Estimated by a model fitted to DFT

Calculations on cubic K2S(111) on top of cubic ZnTe(111)B with ML-predicted r²SCAN+rVV10 yield a separation work of 0.6 J/m².

With ML-predicted r²SCAN+rVV10, we obtain for monoclinic Nb2Se(100) on top of cubic Ac(110) a separation work of 1.6 J/m².

Calculations on trigonal Ti2O(0001) on top of hexagonal InGaO3(0001) with ML-predicted r²SCAN+rVV10 (remark: this method failed a lab check: work of separation) yield a separation work of 4.5 J/m².

Calculations on cubic NdHg(111) on top of cubic CoSi(111) with ML-predicted r²SCAN+rVV10 yield a separation work of 3 J/m².

Calculations on orthorhombic Pd3Te2(010) on top of W(111) (Im-3m) with ML-predicted r²SCAN+rVV10 yield a separation work of 3.7 J/m².

Calculations on hexagonal Zr(0001) on top of hexagonal Pd2Si(11-21) with ML-predicted r²SCAN+rVV10 yield a separation work of 3.8 J/m².

Calculations on Fm-3m KF(100) on I-42d MgSiAs2(001) with ML-predicted r²SCAN+rVV10 yield a separation work of 0.2 J/m².

Calculations on the Cu3Au(111)/TiO2-ended SrTiO3(001) interface with ML-predicted r²SCAN+rVV10 (remark: this method failed a lab check: a work of adhesion's change between two substrates) yield an ideal work of separation (W_sep) of 1.1 J/m².

With ML-predicted r²SCAN+rVV10, we obtain for orthorhombic Ga(001) on top of hexagonal SrPd5(11-21) a separation work of 3.1 J/m².

With ML-predicted r²SCAN+rVV10, we obtain for cubic TaIr3(111) on top of orthorhombic BeSiN2(100) (remark: this method failed a lab check: work of separation) a separation work of 3.8 J/m².

With ML-predicted r²SCAN+rVV10, we obtain for monoclinic Ga2Se3(010) on top of rhombohedral Ba2BiSbO6(10-14) a separation work of 0.6 J/m².

With ML-predicted r²SCAN+rVV10, we obtain for the Pt(001)/Ta-ended TaB2(0001) interface (remark: this method has passed no lab check, and failed one on pairs that react) an ideal work of separation (W_sep) of 6.8 J/m².

Calculations on In(101) on Cu2O(111) (cuprite structure) with ML-predicted r²SCAN+rVV10 (remark: this method failed a lab check: a work of adhesion's change between two substrates) yield an ideal work of separation (W_sep) of 1.3 J/m².

Calculations on cubic CaO(100) on top of hexagonal CdSe(10-10) with ML-predicted r²SCAN+rVV10 yield a separation work of 0.6 J/m².

With ML-predicted r²SCAN+rVV10, we obtain for the Fe(110)/B-ended HfB2(0001) interface (remark: this method has passed no lab check, and failed one on pairs that react) an ideal work of separation (W_sep) of 5.1 J/m².

With ML-predicted r²SCAN+rVV10, we obtain for hexagonal Be(0001) on top of tetragonal MnPd(101) a separation work of 3.2 J/m².